These calculated values have been blurred a little, so none is exact

We ran approximate HSE06 on the Na_Cd-V_Te pair in zinc-blende CdTe [F-43m] and found that its neutral binding energy is 1.8 eV. We ran approximate HSE06 on As on the Si sublattice and F substituting for O on neighbouring sites in α-quartz SiO2 [P3221] (remark: the host may rearrange around F_O(0)) and found that its binding energy (positive if they attract) (between neutral defects) is 5.03 eV.